A machine-learned model estimated all of the following values to approximate the stated functional; they are not calculations or measurements. Some random noise has been added.

For the pair stabilization energy (energy saved by combining two neutral defects into a neutral complex) of a complex of Al substituting for Mo and C at a site normally held by S at nearest-neighbour separation in monolayer MoS2, ML-estimated HSE06 yields 1.5 eV.
In the case of the Sn(100)-on-Mo-ended CuAl2-type Mo2B(001) interface carrying an amount of B equivalent to 0.95 ML (remark: not checked against measurements), the relaxed separation work (lower of the values for leaving the impurity on the film or on the substrate) from ML-estimated r2SCAN is about 1.43 J/m2.
Applied to the first-neighbour pair formed by In occupying one Si site and Mn at a site normally held by Si in Si (Fd-3m), ML-estimated HSE06 gives the association energy (energy released on pairing, with all species neutral) as about 0.20 eV.
The short answer is that the ML-estimated r2SCAN+rVV10 work of adhesion (energy per area to part the interface into relaxed surfaces, leaving the impurity where the energy is lower) for the Ag(001)/rutile-type MgF2(100) interface with 3.6e14 atoms/cm² of F (remark: this method failed a lab check: a work of adhesion's change between two substrates) is 1.0 J/m2.
For an extra Cr atom on the monolayer immediately neighbouring As on the Se sublattice in monolayer MoSe2, the ML-estimated HSE06 association energy (energy released on pairing, with all species neutral) is about 1.3 eV.
In the ML-estimated HSE06 description of the dopant-decorated vacancy Se2V in Ge with the Li interstitial attached (remark: all defects neutral), the interstitial trapping energy is 1.7 eV.
Within ML-estimated r2SCAN, the relaxed separation work (lower of the values for leaving the impurity on the film or on the substrate) for the Ni(111)/Ta-ended tungsten carbide-type TaN(0001) junction incorporating an amount of F equivalent to 0.62 ML (remark: not checked against measurements) comes to 0.2 J/m².
The ML-estimated HSE06 result for the vacancy-dopant cluster binding energy (amount by which the neutral cluster lies below all its isolated neutral parts) of a monovacancy with two As and two S substituted in its first shell in Ge (Fd-3m) is 7.4 eV.
In the case of germanium containing the Pd interstitial attached to the dopant-decorated vacancy In4V, the trapping energy (energy released when the neutral cluster binds one more neutral interstitial) from ML-estimated HSE06 is 1.4 eV.
Checked the ML-estimated HSE06 attachment energy (one extra neutral interstitial joining a neutral cluster, positive if bound) for Fe at an interstitial site attached to the vacancy-centred Bi2V cluster in Ge and got 1.7 eV.
The ML-estimated HSE06 defect binding energy (pair and separate parts all uncharged, positive means bound) for a defect pair in monolayer WS2 with Ru at a site normally held by W next to a single Fe atom replacing W is about 1.3 eV.
For RuO2(101) (rutile structure) coated with Ir(111), with a sheet density of 1.0e15 N atoms per cm² at the boundary (remark: this method has passed no lab check, and failed one on pairs that react), the relaxed separation work (lower of the values for leaving the impurity on the film or on the substrate) expected from ML-estimated r2SCAN+rVV10 is 1.3 J/m².
Applied to the Ir(111)/Al-ended Ti3AlC2(0001) (312 MAX structure) stack with 0.89 ML of O between the layers (remark: this method has passed no lab check, and failed one on pairs that react), ML-estimated r2SCAN+rVV10 gives the relaxed separation energy per unit area as 3.6 J/m².
